Estimated by a model fitted to DFT

At the ML-predicted r²SCAN+rVV10 level, Mo₃B₂(100) (P4/mbm) on a CuTe(001) (Pmmn) substrate shows an interfacial work of separation of 2.09 J/m².
At the ML-predicted r²SCAN+rVV10 level, Ti₆O(0001) (P3̄1c) on a MgPd(111) (Pm3̄m) substrate shows an interfacial work of separation of 3.6 J/m².
At the ML-predicted r²SCAN+rVV10 level, I-42d CuInSe2(101) on P-3m1 MgI2(0001) shows an interfacial work of separation of 0.16 J/m².
At the ML-predicted r²SCAN+rVV10 level, the La-terminated La₂SiO₅(010)/Ru(0001) interface (remark: this method failed a lab check: a work of adhesion's change between two substrates) shows an interfacial work of separation of 1.13 J/m².